Compound; Symmetry; Method; Hole polaron mass [m_e]
Ca2MgAs2; Cmc2_1; ML-r2SCAN+rVV10 and r2SCAN; 0.72
Ca3BAs3; Pnma; ML-DFT (r2SCAN); 0.62
Ba3Sr6Sb3AsN2; P-1; ML-DFT (r2SCAN); 0.63
SnSiGe; C2; ML-DFT (r2SCAN); 0.182
MgGa4As4S; R3m; ML-DFT (r2SCAN); 0.58
LiAl2SbTe2; I-4m2; ML-r2SCAN+rVV10 and r2SCAN; 0.60
Na3NiO3; P-1; ML-DFT (r2SCAN); 15.6
Fr4HfGe2SeS9; P-3m1; ML-r2SCAN+rVV10 and r2SCAN; 4.7
AgSc5S8; F-43m; ML-DFT (r2SCAN); 2.39
Na2GeSe3; P-1; ML-r2SCAN+rVV10 and r2SCAN; 2.46
CsSeCN; Pnma; ML-DFT (r2SCAN); 7.8
LaTbCu2O2Te2; P4mm; ML-DFT (r2SCAN); 0.77
Ba3TiSi2O9; P-3m1; ML-DFT (r2SCAN); 3.58
P2SeS2; P2_1/c; ML-r2SCAN+rVV10 and r2SCAN; 1.19
Sc5Al7N12; Pmc2_1; ML-DFT (r2SCAN); 2.69
La3Se2SBr3; P1; ML-r2SCAN+rVV10 and r2SCAN; 2.07
CsSe2O6; R-3m; ML-DFT (r2SCAN); 5.0
Sr3AlAs3; Pnma; ML-DFT (r2SCAN); 0.77
SbOAt3; C2; ML-r2SCAN+rVV10 and r2SCAN; 0.85
ordered In0.75Al0.25P; P-43m; ML-DFT (r2SCAN); 0.61
BiP3O9; C222_1; ML-DFT (r2SCAN); 13.1
Mg5Ag2Sb4; Cmm2; ML-DFT (r2SCAN); 0.349
Sr3In2P4; C2/c; ML-DFT (r2SCAN); 0.40
AuAlS2; R-3m; ML-DFT (r2SCAN); 0.60